Estimated by a model fitted to DFT

compound & symmetry & system & theory & result \\
\hline
alpha-alumina & No. 167 & Y_Al–P_Al & ML-HSE06 & binding energy E_b (positive means attraction) for P_Al[4-] + Y_Al[0] + 2 e⁻ -> (P_Al–Y_Al)[6-] 1.09 eV \\
magnesium oxide & - & K_i–C_O & estimated HSE06 & binding energy E_b (positive means attraction) for Fermi level at the valence band maximum -1.82 eV \\
4H-silicon carbide & - & Sc_C–Be_C & ML-predicted HSE06 & binding energy E_b (positive means attraction) for neutral pair from neutral constituents 2.23 eV \\
m-hafnium oxide & - & W_Hf–C_Hf & ML-estimated HSE06 & binding energy E_b (positive means attraction) for C_Hf[+] + W_Hf[2+] -> (C_Hf–W_Hf)[3+] 0.53 eV \\
cubic indium oxide & - & F_i–S_O & ML-estimated HSE06 & binding energy E_b (positive means attraction) for S_O[4+] + F_i[-] -> (S_O–F_i)[3+] 1.78 eV \\
h-boron nitride & No. 194 & Ni_B–Nb_B & estimated HSE06 & binding energy E_b (positive means attraction) for Nb_B[2+] + Ni_B[0] -> (Nb_B–Ni_B)[2+] 0.78 eV \\
zircon-type ZrSiO4 & - & Ta_Si–Ba_Si & ML-estimated HSE06 & binding energy E_b (positive means attraction) for Ba_Si[+] + Ta_Si[+] -> (Ba_Si–Ta_Si)[2+] 0.2 eV \\
gallium nitride & - & Re_Ga–Li_Ga & ML-estimated HSE06 & binding energy E_b (positive means attraction) for Li_Ga[-] + Re_Ga[3+] -> (Li_Ga–Re_Ga)[2+] 1.91 eV \\
beta-gallium oxide & No. 12 & Se_O–In_Ga & ML-HSE06 & binding energy E_b (positive means attraction) for In_Ga[0] + Se_O[4+] -> (In_Ga–Se_O)[4+] -0.13 eV \\
cubic diamond (carbon) & - & N_i–Cr_i & ML-predicted HSE06 & binding energy E_b (positive means attraction) for Cr_i[2+] + N_i[0] -> (Cr_i–N_i)[2+] 2.58 eV \\
IGZO & No. 10 & H_i–Ag_Ga, long-range-ordered alloy & surrogate HSE06 & binding energy E_b (positive means attraction) for neutral pair from neutral constituents 3.02 eV \\
zinc-blende ZnS & F-43m & La on Zn's site next to interstitial K & surrogate HSE06 & binding energy E_b (positive means attraction) for neutral pair from neutral constituents 1.07 eV \\
ordered Hf0.5Zr0.5O2 & No. 7 & Cu_i–Zr_Hf, long-range-ordered alloy & ML-HSE06 & binding energy E_b (positive means attraction) for neutral pair from neutral constituents 0.32 eV \\
diamond cubic Si & Fd-3m & interstitial Mn next to interstitial Ni & ML-predicted HSE06 & binding energy E_b (positive means attraction) for Mn_i[+] + Ni_i[0] -> (Mn_i–Ni_i)[+] 0.32 eV \\
aluminum arsenide & - & N_As–Be_Al & surrogate HSE06 & binding energy E_b (positive means attraction) for Be_Al[-] + N_As[0] -> (Be_Al–N_As)[-] 0.05 eV \\
β-silicon nitride & - & Mn_Si–Al_Si & surrogate HSE06 & binding energy E_b (positive means attraction) for Fermi level at the conduction band minimum -1.2 eV \\
α-quartz silica & No. 154 & Re_Si–Hf_Si & ML-predicted HSE06 & binding energy E_b (positive means attraction) for Hf_Si[0] + Re_Si[+] -> (Hf_Si–Re_Si)[+] 0.26 eV \\
rutile GeO2 & P42/mnm & La on Ge's site next to Na on Ge's site & ML-HSE06 & binding energy E_b (positive means attraction) for La_Ge[0] + Na_Ge[+] -> (La_Ge–Na_Ge)[+] 1.81 eV \\
m-zirconia & - & W_Zr–Sr_Zr & estimated HSE06 & binding energy E_b (positive means attraction) for Sr_Zr[2-] + W_Zr[2+] -> (Sr_Zr–W_Zr)[0] 1.13 eV \\
CuAu-type In0.5Ga0.5As & - & V_Ga–Mg_Ga, long-range-ordered alloy & ML-predicted HSE06 & binding energy E_b (positive means attraction) for Fermi level at the conduction band minimum -0.37 eV \\
aluminum nitride & - & H_i–In_Al & ML-predicted HSE06 & binding energy E_b (positive means attraction) for Fermi level in the middle of the gap 0.16 eV \\
cuprite (cuprous oxide) & - & Mg_Cu–Ga_O & ML-predicted HSE06 & binding energy E_b (positive means attraction) for Ga_O[+] + Mg_Cu[+] -> (Ga_O–Mg_Cu)[2+] 0.28 eV \\
rutile SnO2 & P42/mnm & Li on Sn's site next to Te on O's site & ML-estimated HSE06 & binding energy E_b (positive means attraction) for Li_Sn[-] + Te_O[2+] -> (Li_Sn–Te_O)[+] 5.22 eV \\
anatase TiO2 & I41/amd & N on O's site next to Re on Ti's site & ML-predicted HSE06 & binding energy E_b (positive means attraction) for neutral pair from neutral constituents 2.25 eV \\
zinc telluride & - & N_i–Mg_Zn & ML-predicted HSE06 & binding energy E_b (positive means attraction) for Mg_Zn[0] + N_i[+] -> (Mg_Zn–N_i)[+] 0.3 eV \\
zinc oxide & - & N_i–Nb_Zn & ML-predicted HSE06 & binding energy E_b (positive means attraction) for neutral pair from neutral constituents 2.18 eV \\
zircon-type hafnium silicate & - & Sr_Hf–P_Si & surrogate HSE06 & binding energy E_b (positive means attraction) for P_Si[+] + Sr_Hf[+] -> (P_Si–Sr_Hf)[2+] 0 eV \\
alpha-beryllium oxide & - & W_Be–Ge_Be & estimated HSE06 & binding energy E_b (positive means attraction) for Ge_Be[2+] + W_Be[+] -> (Ge_Be–W_Be)[3+] -1.38 eV \\
rhombohedral LaAlO3 & R-3c & Ge on La's site next to interstitial vanadium (V, which isn't a vacancy) & estimated HSE06 & binding energy E_b (positive means attraction) for Ge_La[-] + vanadium_i[2+] -> (Ge_La–vanadium_i)[+] 2.09 eV \\
gallium arsenide & - & Si_As–In_Ga & ML-estimated HSE06 & binding energy E_b (positive means attraction) for neutral pair from neutral constituents -0.04 eV \\
alpha-tin monoxide & - & P_Sn–C_Sn & ML-estimated HSE06 & binding energy E_b (positive means attraction) for C_Sn[0] + P_Sn[+] -> (C_Sn–P_Sn)[+] 0.66 eV \\